These notes report only estimates from a machine-learned model of what the named methods would give, not calculations or measurements. Some random noise has been added.

Entry for a single W interstitial at the junction of Ti3Pt5 and Si(111) (remark: an idealized interface): estimated r2SCAN dopant segregation energy (positive if the dopant prefers the semiconductor interior to every interface site) = about -2.38 eV.
System: substitutional Zn at the Si(001) face beneath a layer of Ni2In3 (remark: an idealized interface); functional: estimated r2SCAN; interface segregation energy (referenced to the dopant inside the semiconductor, negative if the best interface site attracts it): about -1.6 eV.
The estimated r2SCAN number for the segregation energy (energy change on moving the dopant from inside the semiconductor to its most stable interface site) of the Yb (fcc)/SiGe(001) interface with an extra Na atom between lattice sites (remark: an idealized interface) is -1.8 eV.
When the Ti_i defect at the buried interface of BaGe-covered Si(001) (remark: an idealized interface) is treated with estimated r2SCAN, the dopant segregation energy is -0.5 eV.
Using estimated r2SCAN, we find that the segregation energy per dopant atom for Be substituting for Si at the interface of Si(001) with an overlayer of AuCu3 (relaxed from COD 9013496) (remark: an idealized interface) is about -1.9 eV.
The entry for an interstitial Fe atom at the interface of Si(111) with an overlayer of YTe (remark: an idealized interface) records the estimated r2SCAN best-site segregation energy as -1.5 eV.
The estimated r2SCAN energy of segregation (dopant at the optimal interface site minus dopant in the semiconductor) for one Au atom in an interstitial position at the junction of ZrVSi and SiGe(001) (remark: an idealized interface) is -1.71 eV.
Estimated interface segregation energy (lowest-energy interface site minus semiconductor bulk site) for Ga at a site normally held by Ge at the plane of contact between ZrGe and Ge(110) (remark: an idealized interface) (estimated r2SCAN): about -0.6 eV.
Density functional theory with estimated r2SCAN puts the dopant segregation energy (best interface site relative to the semiconductor interior, negative if the interface is preferred) for the Se-on-Si substitution at the plane of contact between Sc3RuC4 and Si(110) (remark: an idealized interface) at -3.1 eV.
Turning to a single Pd interstitial where Sc3RuC4 meets Si(110) (remark: an idealized interface), the estimated r2SCAN segregation energy (final minus initial energy as the dopant leaves the semiconductor interior for the best interface site) amounts to about -2.6 eV.
